Provenance: each value below was estimated by a machine-learned model emulating the named method, and none was calculated or measured. Some random noise has been added.

The pairwise binding energy obtained with surrogate HSE06 for the nearest-neighbour pair of the Hf interstitial and substitutional F on the Ge site in SiGe (remark: all defects neutral) is 2.9 eV.
For the first-neighbour pair formed by Pt occupying one Ge site and an interstitial H atom in SiGe, the association energy (energy released on pairing, with all species neutral) at the surrogate HSE06 level of theory is about 1.8 eV.
At the surrogate HSE06 level, the pair binding energy (energy of the isolated neutral defects minus that of the neutral pair) for the nearest-neighbour configuration of the Te_F substitutional defect and interstitial F in fluorite CaF2 is 1.6 eV.
The surrogate r2SCAN+rVV10 functional places the relaxed separation work for Pb(111) deposited over a sheet density of 1.1e15 Zr atoms per cm² on Nb-ended aluminium diboride-type NbB2(0001) (remark: this method has passed no lab check, and failed one on pairs that react) at about 2.5 J/m².
The surrogate r2SCAN data give the interface segregation energy (referenced to the dopant inside the semiconductor, negative if the best interface site attracts it) for the Hf_i defect at the ScGe/SiGe(110) interface (remark: an idealized interface) as -1.73 eV.
Note on a single Sc atom replacing Si as a nearest neighbour of the Au interstitial in SiGe, ordered as zinc blende (the real alloy is random): neutral-state binding energy with surrogate HSE06 is about 2.5 eV.
Applied to a single F interstitial at the boundary between Si(001) and a film of Lu5Si3 (remark: an idealized interface), surrogate r2SCAN gives the segregation energy per dopant atom as -0.99 eV.
According to surrogate HSE06, the pair binding energy (energy of the isolated neutral defects minus that of the neutral pair) for a single Au interstitial captured by a vacant Si site in 4H-SiC equals 7.93 eV.
[surrogate HSE06] The binding energy (neutral pair relative to its separate neutral parts, positive if bound) for the nearest-neighbour pair of S at a site normally held by Si and B at a site normally held by Si in Si is 1.4 eV.
The table lists the surrogate r2SCAN best-site segregation energy for an interstitial Mn atom where NiSb meets Si(001) (remark: an idealized interface) as about -2.4 eV.
The entry for the nearest-neighbour pair of Co substituting for Ge and an interstitial Zn atom in SiGe records the surrogate HSE06 defect-pair binding energy (all species neutral, positive for attraction) as 2.00 eV.
